Machine-learning estimates, not calculations

Task: estimate the ML-predicted r2SCAN+rVV10 result for P3121 GeO2(01-11) on F-43m BN(110).
Answer: separation work 1.48 J m-2

Q: What does ML-predicted r2SCAN+rVV10 give for a cubic HfN(100)/tetragonal Mo2N(100) junction?
A: The separation work is 2.66 J m-2.

Task: estimate the ML-predicted r2SCAN+rVV10 result for a hexagonal Pd2Ge(10-10)/tetragonal Ti5Se4(100) junction.
Answer: separation work 1.34 J m-2

Task: estimate the ML-predicted r2SCAN+rVV10 result for Fm-3m Co2MnSn(100) on Fm-3m Au(100).
Answer: separation work 3.62 J m-2

Q: What does ML-predicted r2SCAN+rVV10 give for Rh(111) on N-ended TaN(11−21) (ε-TaN structure) (remark: this method has passed no lab check, and failed one on pairs that react)?
A: The ideal work of separation (W_sep) is 3.52 J m-2.

Task: estimate the ML-predicted r2SCAN+rVV10 result for a Ce(111) coating on antifluorite-type Li2O(111) (remark: this method failed a lab check: a work of adhesion's change between two substrates).
Answer: ideal work of separation (W_sep) 0.68 J m-2

Q: What does ML-predicted r2SCAN+rVV10 give for a trigonal Ti2O(10-10)/orthorhombic PdGe(011) junction?
A: The separation work is 3.38 J m-2.

Task: estimate the ML-predicted r2SCAN+rVV10 result for an orthorhombic YF3(101)/trigonal La2O3(0001) junction.
Answer: separation work 1.24 J m-2

Q: What does ML-predicted r2SCAN+rVV10 give for a hexagonal Mn5Ge3(10-10)/cubic YbHg(110) junction?
A: The separation work is 2.13 J m-2.

Task: estimate the ML-predicted r2SCAN+rVV10 result for a Pd(001) coating on zabuyelite-type Li2CO3(001) (remark: this method failed a lab check: a work of adhesion's change between two substrates).
Answer: ideal work of separation (W_sep) 0.55 J m-2

Q: What does ML-predicted r2SCAN+rVV10 give for Pnma SrCaGe(100) on I4/mmm Ca4Sb2O(001)?
A: The separation work is 0.84 J m-2.

Task: estimate the ML-predicted r2SCAN+rVV10 result for a cubic LaH2(111)/tetragonal CuInSe2(101) junction (remark: this method failed a lab check: work of separation).
Answer: separation work 1.75 J m-2

Q: What does ML-predicted r2SCAN+rVV10 give for P4/mbm Mo3B2(110) on P-6m2 WC(10-10)?
A: The separation work is 5.5 J m-2.

Task: estimate the ML-predicted r2SCAN+rVV10 result for a Fe(110) coating on B-terminated rhenium diboride-type ReB2(0001) (remark: this method has passed no lab check, and failed one on pairs that react).
Answer: ideal work of separation (W_sep) 4.79 J m-2

Task: estimate the ML-predicted r2SCAN+rVV10 result for I41/a CaWO4(001) on Fm-3m LiBr(100).
Answer: separation work 0.77 J m-2

Task: estimate the ML-predicted r2SCAN+rVV10 result for Im-3m Ta(110) on P-421m AgYTe2(001) (remark: this method failed a lab check: work of separation).
Answer: separation work 1.9 J m-2